Properties predicted by machine learning for materials that may not exist (not first-principles results).

Within ML-r²SCAN+rVV10, trigonal ordered Y3Cd0.5Hg0.5Te2 (P-3m1, #164) is found to have a bulk modulus of 64 GPa.

Within ML-r²SCAN with hybrid band edges, amorphous Pr0.7Ge0.3O1.65 on GaN (remark: a learned potential made the glass; this method failed a lab check; 4f levels left out) is found to have a conduction band offset (insulator relative to the semiconductor) of 1.59 eV.

Within ML-optB86b-vdW, monoclinic ordered CsI0.5Cl2.5 (P2_1/m, #11) is found to have an estimated energy band gap of 2.18 eV.

Within ML-r²SCAN+rVV10, TiAl3(112) on top of MgF2(100) (remark: this method failed a lab check) is found to have a separation work of 0.58 J m⁻².

Within ML-r2SCAN, a-Fe0.46Co0.2B0.17P0.17 (remark: a learned potential made the glass; the modulus is about 15% above a fully relaxed glass's) is found to have a modulus of elasticity of 172 GPa.

Within ML-r2SCAN, the (211) facet of cubic Sn2La6C (Fm-3m, #225) is found to have a γ_surf of 0.82 J m⁻².

monoclinic Y4O3Pd2 (C2/m, #12) was studied in ML-r2SCAN, where its bulk modulus equals 107 GPa.

Within ML-r2SCAN, orthorhombic BiMg2O6V (Cmcm, #63) is found to have an estimated energy band gap of 3.72 eV.

Within ML-RPBE, the (201) facet of tetragonal PbNi2Tb2 (P4/mbm, #127) is found to have a RPBE adsorption energy of H of -0.59 eV.

Within ML-r²SCAN+rVV10, trigonal GaBi3Te6 (P31m, #157) is found to have an electron effective mass m* of 0.223 m_0.

Within ML-r²SCAN+rVV10, Ba(110) on Li2SiO3(100) (lithium metasilicate structure) (remark: this method failed a lab check) is found to have an ideal work of separation (W_sep) of 0.44 J m⁻².

amorphous Al0.5Sc0.5O0.91N0.39 on monolayer MoSe2 was studied in ML-r²SCAN with hybrid band edges (remark: a learned potential made the glass; this method failed a lab check), where its conduction band offset (insulator relative to the semiconductor) equals 1.97 eV.

non-crystalline Hf0.38Te0.13Se0.49 was studied in ML-r²SCAN+rVV10 (remark: a learned potential made the glass), where its modulus of elasticity equals 53 GPa.

triclinic CrInO3 (P1, #1) was studied in ML-HSE06, where its high-frequency relative permittivity equals 4.63.

Within ML-HSE06 on a learned potential's paths, Ca migration by the interstitial mechanism in CaGa2MoO6 (C2/c) (charge: 3, path: the easiest) is found to have a migration energy ΔEm of 0.64 eV.

Within ML-r²SCAN+rVV10, R-3m PdCoO2(01-12) on F-43m GaSb(110) (remark: this method failed a lab check) is found to have a separation work of 1.11 J m⁻².

rhombohedral AlBi13As7Se7 (R3, #146) was studied in ML-HSEsol, where its estimated energy band gap equals 0.00 eV.

In0.5Ga0.5As/In0.125Al0.875As0.4375Sb0.5625 on GaSb(110) was studied in ML-HSE06 + spin-orbit coupling (remark: this method failed a lab check), where its conduction band offset (second layer relative to the first layer) equals 1.35 eV.

Within ML-HSE06 + spin-orbit coupling, the Hg0.125Mg0.875S/In0.3125Ga0.6875As heterojunction, strained to InP (001) (remark: this method failed a lab check) is found to have a conduction band offset (second layer relative to the first layer) of -0.64 eV.

Within ML-r2SCAN, MgGa10N10 (P3m1) is found to have an estimated energy band gap of 1.17 eV.

orthorhombic Ir2RhNi2 (Pnma, #62) was studied in ML-r²SCAN+rVV10, where its formation energy per atom equals 0.02 eV atom⁻¹.

Within ML-PBEsol + spin-orbit coupling, TiMoPtRh (Fd-3m) is found to have a bulk resistivity at room temperature of 31.2 micro-ohm cm.

tetragonal LaBi2O4I (P4/mmm, #123) was studied in ML-r2SCAN, where its electronic part of the relative permittivity at the r²SCAN level equals 6.11.

monoclinic AlCu14Si (C2/m, #12) was studied in ML-r2SCAN, where its shear modulus equals 54 GPa.

Within ML-HSE06, the (120) facet of orthorhombic Nb2NiO4 (Pbcm, #57) (from the bulk band edges) is found to have an E_vac − E_VBM of 4.36 eV.

Within ML-r2SCAN, the (001) facet of tetragonal Cd3Zr5 (P4/mmm, #123) is found to have a work function Φ of 3.74 eV.

The (102) facet of tetragonal Al3Tb4Ba (P4/mmm, #123) was studied in ML-r2SCAN, where its work function Φ equals 3.03 eV.

Ga(010) deposited on B-terminated TiB2(0001) (aluminium diboride structure) was studied in ML-r²SCAN+rVV10 (remark: this method failed a lab check), where its ideal work of separation (W_sep) equals 2.97 J m⁻².

Within ML-r2SCAN, ScTa7B8Os8 (Pm) is found to have a free-carrier plasma frequency of 2.80 eV.

Within ML-r²SCAN with HSE06 band edges, Al_Mg in tetragonal ordered Mg0.4Zn0.6Se0.2S0.8 (I-4m2, #119) (remark: further charges may be stable) is found to have a (+/0) donor level above the valence band of 3.46 eV.

the FeAl/4H-SiC(0001) interface was studied in ML-r2SCAN, where its interfacial energy per unit area (γ_int) equals 1.71 J m⁻².

Within ML-r2SCAN, monoclinic Ta2NiSr3S9 (P2_1/c, #14) is found to have a shear modulus of 25.3 GPa.